| Crystal | Symmetry | Case | Functional | ΔH_sol (elemental solute reference) [eV] |
|---|---|---|---|---|
| Zr | P6/mmm, hexagonal | dilute limit of Sn doping | ML-DFT (r2SCAN) | -1.23 |